Estimated by a model fitted to DFT

| formula | space group | system | theory | result |
|---|---|---|---|---|
| silicon | - | Cl in interstitial configuration [-1] | estimated HSE06 | migration barrier 1.25 eV |
| SnO2 | P42/mnm | diffusing Fe interstitials, q = +3, rutile | estimated HSE06 | energy barrier for diffusion (excluding formation) 0.59 eV |
| SiC | P63mc | interstitial Ti [+4], 4H | ML-predicted r2SCAN | activation energy for migration 2.33 eV |
| hafnon, HfSiO4 | - | Mn_i [0] | ML-r2SCAN | migration barrier 0.63 eV |
| CaF2 | Fm-3m | Au_int with charge +1, fluorite-type | ML-estimated r2SCAN | migration barrier 1.32 eV |
| WSe2 | P63/mmc | Ga migration by the interstitial mechanism, bulk 2H, charge +1 | estimated r2SCAN | rate-limiting migration barrier 1.41 eV |
| CdTe | F-43m | W migration by the interstitial mechanism, zinc-blende, charge +1 | estimated r2SCAN | energy barrier for diffusion (excluding formation) 0.79 eV |
| Si2N2O | Cmc21 | C substituting N and migrating via a N vacancy [0], orthorhombic | estimated HSE06 | migration barrier 4.76 eV |
| BeO | P63mc | migration of interstitial As, wurtzite, charge -1 | ML-r2SCAN | migration barrier 1.35 eV |
| ZnSe | F-43m | interstitial Re diffusion, zinc-blende, charge -1 | ML-r2SCAN | diffusion barrier 1.08 eV |
| tetragonal ZrO2 | - | mobile interstitial Pd carrying total charge +2 | surrogate r2SCAN | diffusion barrier 2.08 eV |
| ZnO | - | Mn_Zn-V_Zn pair with charge 0, wurtzite | ML-estimated HSE06 | rate-limiting migration barrier 1.38 eV |
| HfO2 | Pca21 | Fe_Hf + V_Hf complex in charge state -3, polar orthorhombic | estimated r2SCAN | diffusion barrier 2.7 eV |
| ZrSiO4 | I41/amd | Al migration by the interstitial mechanism, zircon-type, charge +1 | estimated r2SCAN | rate-limiting migration barrier 1.21 eV |
| ZnTe | F-43m | W on interstitial sites, q = +4, zinc-blende | ML-estimated r2SCAN | hopping barrier for long-range diffusion 1.36 eV |
| GaAs | F-43m | diffusing Re interstitials in the 0 charge state, zinc-blende | ML-predicted r2SCAN | hopping barrier for long-range diffusion 1.04 eV |
| TiSi2 | - | K on Ti moving with a neighbouring V_Ti, C54 | surrogate r2SCAN | migration barrier 3.45 eV |
| InP | F-43m | interstitially diffusing Cr in charge state 0, zinc-blende | ML-HSE06 | rate-limiting migration barrier 0.76 eV |
| Sc2O3 | - | W interstitial in the +1 charge state, bixbyite | ML-predicted r2SCAN | migration energy 1.94 eV |
| InGaZnO4 | P2/m | migration of interstitial Bi, ordered crystalline, charge +5 | ML-r2SCAN | diffusion barrier 2.03 eV |
| In2O3 | Ia-3 | vacancy-mediated As_O (V_O partner), q = +1, bixbyite | ML-estimated r2SCAN | kinetic barrier to long-range diffusion 2.37 eV |
| YOF | R-3m | Cr migration by the interstitial mechanism, rhombohedral, charge +2 | ML-predicted HSE06 | energy barrier for diffusion (excluding formation) 2.02 eV |
| SiGe | F-43m | Zr in interstitial configuration in the +2 charge state, ordered zinc-blende | surrogate HSE06 | activation energy for migration 2.01 eV |
| MgO | Fm-3m | P migration by the vacancy mechanism, rock-salt, on O's site, paired with a vacancy of O, charge +1 | ML-r2SCAN | kinetic barrier to long-range diffusion 3.12 eV |
| cubic BN | - | mobile interstitial Co carrying total charge 0 | ML-estimated r2SCAN | activation energy for migration 0.81 eV |
| β-Ga2O3 | - | B_int carrying total charge -1 | surrogate HSE06 | migration barrier 1.68 eV |
| Cu2O | Pn-3m | interstitial P diffusion, cuprite, charge +3 | ML-estimated HSE06 | hopping barrier for long-range diffusion 1.01 eV |
| Y3Al5O12 | - | +1 state of Ga on interstitial sites, garnet | ML-estimated r2SCAN | migration barrier 0.64 eV |
| Ge | Fd-3m | -1 state of Ge-site Nb with an adjacent Ge vacancy, diamond-cubic | ML-predicted r2SCAN | energy barrier for diffusion (excluding formation) 1.62 eV |
| La2O3 | P-3m1 | Cu_La + V_La complex carrying total charge -4, hexagonal | estimated r2SCAN | activation energy for migration 1.66 eV |
| GaSb | F-43m | Sc(Ga) diffusing via V(Ga) in the -1 charge state, zinc-blende | ML-predicted HSE06 | rate-limiting migration barrier 1.76 eV |
| GeO2 | P42/mnm | Mn_int with charge +1, rutile | ML-predicted r2SCAN | activation energy for migration 0.7 eV |